{"compound": "ordered Ba0.5Sr0.5SnGe", "space_group": "#62", "system": "(101) facet", "method": "ML-DFT-r2SCAN", "VBM depth below vacuum [eV]": 3.24}
{"compound": "Al2Te6Zn3", "space_group": "#5", "system": "(001) facet", "method": "ML-DFT-r2SCAN", "VBM depth below vacuum [eV]": 5.46}
{"compound": "InSc3Te6", "space_group": "#141", "system": "(100) facet", "method": "ML-DFT-r2SCAN", "VBM depth below vacuum [eV]": 5.33}
{"compound": "FrNb2O8Rb2Y", "space_group": "#147", "system": "(0001) facet", "method": "ML-DFT-r2SCAN", "VBM depth below vacuum [eV]": 6.09}
{"compound": "MgS3Sr2", "space_group": "#164", "system": "(02-21) facet", "method": "ML-r2SCAN+rVV10", "VBM depth below vacuum [eV]": 4.78}
{"compound": "ordered RbNa0.5Li0.5PbS2", "space_group": "#12", "system": "(201) facet", "method": "ML-DFT-r2SCAN", "VBM depth below vacuum [eV]": 3.76}
{"compound": "CsMgN", "space_group": "#129", "system": "(001) facet", "method": "ML-DFT-r2SCAN", "VBM depth below vacuum [eV]": 1.30}
{"compound": "Cl4Rb2Sr", "space_group": "#139", "system": "(001) facet", "method": "ML-r2SCAN+rVV10", "VBM depth below vacuum [eV]": 6.64}
{"compound": "Cl5La6MgO13W2", "space_group": "#2", "system": "(100) facet", "method": "ML-r2SCAN+rVV10", "VBM depth below vacuum [eV]": 3.92}
{"compound": "Ra6MgCl14", "space_group": "R-3", "system": "(01-12) surface", "method": "ML-DFT-r2SCAN", "VBM depth below vacuum [eV]": 6.67}
{"compound": "AgScSe4Zr", "space_group": "#74", "system": "(100) facet", "method": "ML-r2SCAN+rVV10", "VBM depth below vacuum [eV]": 5.66}
{"compound": "Ge4K3Ta", "space_group": "#62", "system": "(001) facet", "method": "ML-DFT-r2SCAN", "VBM depth below vacuum [eV]": 2.32}
{"compound": "CO5Sr3", "space_group": "#140", "system": "(112) facet", "method": "ML-DFT-r2SCAN", "VBM depth below vacuum [eV]": 3.27}
{"compound": "Ag2As2GeO12Zn2Zr", "space_group": "#15", "system": "(100) facet", "method": "ML-DFT-r2SCAN", "VBM depth below vacuum [eV]": 5.95}
{"compound": "O12Rb2SeTa2W", "space_group": "#2", "system": "(011) facet", "method": "ML-DFT-r2SCAN", "VBM depth below vacuum [eV]": 5.55}
{"compound": "IrPS", "space_group": "P213", "system": "(100) surface", "method": "ML-DFT-r2SCAN", "VBM depth below vacuum [eV]": 5.27}
{"compound": "Mg2NiO3", "space_group": "#164", "system": "(0001) facet", "method": "ML-DFT-r2SCAN", "VBM depth below vacuum [eV]": 4.70}
{"compound": "Br6K2W", "space_group": "#115", "system": "(210) facet", "method": "ML-r2SCAN+rVV10", "VBM depth below vacuum [eV]": 5.82}
{"compound": "Cl3Ho3O13Pb2Ti3", "space_group": "#33", "system": "(210) facet", "method": "ML-r2SCAN+rVV10", "remark": "4f levels left out", "VBM depth below vacuum [eV]": 6.62}
{"compound": "Ba5Ga4S7Te4", "space_group": "#44", "system": "(010) facet", "method": "ML-DFT-r2SCAN", "VBM depth below vacuum [eV]": 5.47}
{"compound": "InGaP2", "space_group": "P-4m2", "system": "(112) surface", "method": "ML-DFT-r2SCAN", "VBM depth below vacuum [eV]": 5.45}
{"compound": "Al4In2Te3Se3", "space_group": "P21/c", "system": "(100) surface", "method": "ML-DFT-r2SCAN", "VBM depth below vacuum [eV]": 5.09}
{"compound": "BaSrBeO3", "space_group": "Cmc21", "system": "(100) surface", "method": "ML-DFT-r2SCAN", "VBM depth below vacuum [eV]": 3.68}
{"compound": "AgF6Rb2", "space_group": "#139", "system": "(105) facet", "method": "ML-DFT-r2SCAN", "VBM depth below vacuum [eV]": 7.83}